crystal  space group  theory  plasma energy ħω_p [eV]
BiIn4Te3  I4/mmm  ML-r2SCAN meta-GGA  5.64